ML estimates for materials that may not exist (not calculations)

Task: estimate the ML-r2SCAN result for amorphous Fe<sub>50</sub>W<sub>18</sub>B<sub>19</sub>C<sub>13</sub> alloy (remark: a learned potential made the glass).
Answer: formation energy 0.17 eV atom⁻¹

Task: estimate the ML-r²SCAN+rVV10 result for amorphous 75.9SnO<sub>2</sub>–14.9Ga<sub>2</sub>O<sub>3</sub>–9.2ZnO (mol%) (remark: a learned potential made the glass).
Answer: formation energy -1.79 eV atom⁻¹

Task: estimate the ML-r²SCAN+rVV10 result for amorphous 37.9Nb<sub>2</sub>O<sub>5</sub>–53.8HfO<sub>2</sub>–8.3BaO (mol%) (remark: a learned potential made the glass).
Answer: formation energy -3.21 eV atom⁻¹

Task: estimate the ML-r²SCAN+rVV10 result for a-Si<sub>0.55</sub>La<sub>0.37</sub>Y<sub>0.08</sub>O<sub>0.925</sub>N<sub>0.567</sub> (remark: a learned potential made the glass).
Answer: formation energy -2.63 eV atom⁻¹

Task: estimate the ML-r²SCAN+rVV10 result for amorphous 81.7CaO–18.3B<sub>2</sub>O<sub>3</sub> (mol%) (remark: a learned potential made the glass).
Answer: formation energy -3.08 eV atom⁻¹

Q: What does ML-r²SCAN+rVV10 give for a-Zn<sub>21</sub>Sb<sub>56</sub>Te<sub>23</sub> (remark: a learned potential made the glass)?
A: The formation energy is -0.03 eV atom⁻¹.

Q: What does ML-r²SCAN+rVV10 give for a-C<sub>66</sub>H<sub>10</sub>Ta<sub>17</sub>N<sub>7</sub> (ρ = 2.643 g/cm³) (remark: a learned potential made the glass)?
A: The formation energy is 0.20 eV atom⁻¹.

Q: What does ML-r²SCAN+rVV10 give for a-C<sub>78</sub>Si<sub>16</sub>N<sub>6</sub> (ρ = 2.310 g/cm³) (remark: a learned potential made the glass)?
A: The formation energy is 0.45 eV atom⁻¹.

Task: estimate the ML-r²SCAN+rVV10 result for amorphous 44PbO–36TiO<sub>2</sub>–20SiO<sub>2</sub> (mol%) (remark: a learned potential made the glass).
Answer: formation energy -2.56 eV atom⁻¹

Task: estimate the ML-r²SCAN+rVV10 result for a-Ge<sub>55</sub>As<sub>19</sub>Se<sub>26</sub> (remark: a learned potential made the glass).
Answer: formation energy 0.02 eV atom⁻¹

Task: estimate the ML-r²SCAN+rVV10 result for a-Ge<sub>62</sub>Sn<sub>17</sub>S<sub>11</sub>Te<sub>10</sub> (remark: a learned potential made the glass).
Answer: formation energy 0.05 eV atom⁻¹

Task: estimate the ML-r²SCAN+rVV10 result for amorphous 25In<sub>2</sub>O<sub>3</sub>–47.5GeO<sub>2</sub>–16.2BaO–11.2SiO<sub>2</sub> (mol%) (remark: a learned potential made the glass).
Answer: formation energy -2.05 eV atom⁻¹

Q: What does ML-r²SCAN+rVV10 give for amorphous 60Al<sub>2</sub>O<sub>3</sub>–21.8B<sub>2</sub>O<sub>3</sub>–18.2ZnO (mol%) (remark: a learned potential made the glass)?
A: The formation energy is -2.92 eV atom⁻¹.

Q: What does ML-r²SCAN+rVV10 give for amorphous 55.7SnO<sub>2</sub>–26.6In<sub>2</sub>O<sub>3</sub>–17.7GeO<sub>2</sub> (mol%) (remark: a learned potential made the glass)?
A: The formation energy is -1.76 eV atom⁻¹.

Q: What does ML-r²SCAN+rVV10 give for amorphous 65ZrO<sub>2</sub>–35TeO<sub>2</sub> (mol%) (remark: a learned potential made the glass)?
A: The formation energy is -2.75 eV atom⁻¹.

Q: What does ML-r²SCAN+rVV10 give for amorphous 47.9HfO<sub>2</sub>–19.8Al<sub>2</sub>O<sub>3</sub>–32.3SiO<sub>2</sub> (mol%) (remark: a learned potential made the glass)?
A: The formation energy is -3.34 eV atom⁻¹.

Task: estimate the ML-r²SCAN+rVV10 result for amorphous 43La<sub>2</sub>O<sub>3</sub>–39Sc<sub>2</sub>O<sub>3</sub>–18Al<sub>2</sub>O<sub>3</sub> (mol%) (remark: a learned potential made the glass).
Answer: formation energy -3.67 eV atom⁻¹

Q: What does ML-r2SCAN give for amorphous Fe<sub>62</sub>P<sub>33</sub>Ta<sub>5</sub> alloy (remark: a learned potential made the glass)?
A: The formation energy is -0.20 eV atom⁻¹.

Task: estimate the ML-r²SCAN+rVV10 result for amorphous 65In<sub>2</sub>O<sub>3</sub>–35B<sub>2</sub>O<sub>3</sub> (mol%) (remark: a learned potential made the glass).
Answer: formation energy -2.07 eV atom⁻¹

Q: What does ML-r²SCAN+rVV10 give for amorphous Al40B41N19 at 2.320 g/cm³ (remark: a learned potential made the glass)?
A: The formation energy is -0.38 eV atom⁻¹.

Task: estimate the ML-r²SCAN+rVV10 result for amorphous 27.7In<sub>2</sub>O<sub>3</sub>–26.2Ga<sub>2</sub>O<sub>3</sub>–23.1SiO<sub>2</sub>–23.1SnO<sub>2</sub> (mol%) (remark: a learned potential made the glass).
Answer: formation energy -2.04 eV atom⁻¹

Q: What does ML-r2SCAN give for a-Si<sub>53</sub>Fe<sub>26</sub>Al<sub>21</sub> (remark: a learned potential made the glass)?
A: The formation energy is -0.01 eV atom⁻¹.

Q: What does ML-r²SCAN+rVV10 give for amorphous 82ZrO<sub>2</sub>-18TiO<sub>2</sub> (mol%) (remark: a learned potential made the glass)?
A: The formation energy is -3.61 eV atom⁻¹.

Task: estimate the ML-r²SCAN+rVV10 result for a-Ge<sub>16</sub>S<sub>60</sub>Te<sub>24</sub> (remark: a learned potential made the glass).
Answer: formation energy -0.07 eV atom⁻¹

Q: What does ML-r²SCAN+rVV10 give for a-Sr<sub>0.59</sub>Al<sub>0.41</sub>O<sub>0.876</sub>N<sub>0.219</sub> (remark: a learned potential made the glass)?
A: The formation energy is -2.74 eV atom⁻¹.

Task: estimate the ML-r²SCAN+rVV10 result for amorphous 62.6Bi<sub>2</sub>O<sub>3</sub>–37.4BaO (mol%) (remark: a learned potential made the glass).
Answer: formation energy -1.60 eV atom⁻¹

Task: estimate the ML-r²SCAN+rVV10 result for a-Si<sub>91</sub>H<sub>7</sub>C<sub>2</sub> (ρ = 2.215 g/cm³) (remark: a learned potential made the glass).
Answer: formation energy 0.27 eV atom⁻¹

Task: estimate the ML-r²SCAN+rVV10 result for a-Sb<sub>15</sub>Ge<sub>9</sub>As<sub>76</sub> (remark: a learned potential made the glass).
Answer: formation energy 0.08 eV atom⁻¹

Q: What does ML-r²SCAN+rVV10 give for a-Ge<sub>41</sub>In<sub>20</sub>Se<sub>39</sub> (remark: a learned potential made the glass)?
A: The formation energy is -0.20 eV atom⁻¹.

Q: What does ML-r²SCAN+rVV10 give for a-Ge<sub>28</sub>As<sub>12</sub>Se<sub>39</sub>Te<sub>21</sub> (remark: a learned potential made the glass)?
A: The formation energy is -0.07 eV atom⁻¹.

Task: estimate the ML-r2SCAN result for a-N<sub>79</sub>Ta<sub>21</sub> (remark: a learned potential made the glass).
Answer: formation energy -0.88 eV atom⁻¹

Task: estimate the ML-r²SCAN+rVV10 result for amorphous 31.6Ga<sub>2</sub>O<sub>3</sub>–57.9MgO–10.5HfO<sub>2</sub> (mol%) (remark: a learned potential made the glass).
Answer: formation energy -2.55 eV atom⁻¹